Estimates for ideal, clean interfaces

* P63/mmc GaS(0001) on I41/amd TbPO4(100): ML-r²SCAN+rVV10 work of separation 0.4 J/m²
* palladium diantimonide (100)/neodymium monotelluride (100) stack: ML-r²SCAN+rVV10 work of separation 1.3 J/m²
* titanium(III) oxide (11-20)/magnesium sulfide (100) stack: ML-r²SCAN+rVV10 (remark: this method failed a lab check: work of separation) work of separation 0.7 J/m²
* platinum manganese (101)/ScPt₃ (100) stack: ML-r²SCAN+rVV10 work of separation 3.9 J/m²
* hafnium trisulfide (001)/NbRuSb (110) stack: ML-r²SCAN+rVV10 work of separation 1.4 J/m²
* potassium auride oxide (110)/gadolinium tantalate (001) stack: ML-r²SCAN+rVV10 work of separation 0.5 J/m²
* lanthanum dihydride (111)/strontium zinc oxide (001) stack: ML-r²SCAN+rVV10 (remark: this method failed a lab check: work of separation) work of separation 1.5 J/m²
* hexagonal cobalt (0001)/bismuth tantalate (010) stack: ML-r²SCAN+rVV10 (remark: this method failed a lab check: work of separation) work of separation 0.6 J/m²
* Fm-3m Co2MnSi(111) on Pnma Pt3Ge2(100): ML-r²SCAN+rVV10 work of separation 4 J/m²
* cesium (110)/hafnium nitride (100) stack: ML-r²SCAN+rVV10 work of separation 0.4 J/m²
* P42/mnm TaO2(110) on P4/mcc NbTe4(100): ML-r²SCAN+rVV10 work of separation 0.6 J/m²
* Im-3m Li(110) on P4/nmm ThOTe(001): ML-r²SCAN+rVV10 (remark: this method failed a lab check: work of separation) work of separation 1.2 J/m²
* terbium nitride (100)/barium chloride (100) stack: ML-r²SCAN+rVV10 work of separation 0.5 J/m²
* TiO2-terminated barium titanate (001)/antimony (0001) interface: ML-r²SCAN+rVV10 (remark: this method failed a lab check: a work of adhesion's change between two substrates) work of separation 0.4 J/m²
* MgAg (111)/HoHg (111) stack: ML-r²SCAN+rVV10 work of separation 2.1 J/m²
* FeNi (001)/ZrRh₃ (111) stack: ML-r²SCAN+rVV10 work of separation 4.3 J/m²
* barium stannate (100)/Sr₃P₄ (100) stack: ML-r²SCAN+rVV10 work of separation 2 J/m²
* Pt₂B (0001)/ThRh₃ (111) stack: ML-r²SCAN+rVV10 work of separation 3.9 J/m²
* Y₅Ge₃ (10-10)/lanthanum monosulfide (100) stack: ML-r²SCAN+rVV10 work of separation 1.4 J/m²
* nickel disilicide (111)/thorium(IV) nitride (0001) stack: ML-r²SCAN+rVV10 (remark: this method failed a lab check: work of separation) work of separation 2.6 J/m²
* Pd₁₃Te₃ (100)/sodium (100) stack: ML-r²SCAN+rVV10 work of separation 1.7 J/m²
* Ni(111) on MoC(10−11) (tungsten carbide structure): ML-r²SCAN+rVV10 (remark: this method has passed no lab check, and failed one on pairs that react) work of separation 4.1 J/m²
* Pd₃Sn (100)/erbium antimonide (100) stack: ML-r²SCAN+rVV10 work of separation 2.5 J/m²
* dititanium oxide (0001)/chromium monoboride (010) stack: ML-r²SCAN+rVV10 work of separation 5.6 J/m²